# Machine-learning estimates for possibly hypothetical materials

TiAl/AlN(10-10) interface
functional: ML-r2SCAN
interface energy per unit area: 1.90 J m-2

Ta2Ni3Si in P63/mmc
functional: ML-PBEsol
B0: 250 GPa